Formula	Space group	System	Functional	Remark	Result
RbBr (110) (Fm-3m)/GaN (11-20) (P6_3mc) heterojunction	-	-	ML-r2SCAN+rVV10 with HSE06 band edges	-	VBM of the film relative to the substrate -1.3 eV
YSn3/AlGaSb2 (110) stack	-	-	ML-DFT (r2SCAN)	-	interface energy per unit area 0.2 J/m^2
InF3 (01-12) (R-3c) on top of CaF2 (111) (Fm-3m), lattice match 2	-	-	ML-r2SCAN+rVV10	this method failed a lab check	interfacial work of separation 0.8 J/m^2
Hf (hafnium metal)	#194	dilute-limit Al incorporation	ML-DFT (r2SCAN)	-	solution enthalpy referenced to the pure solute element -0.6 eV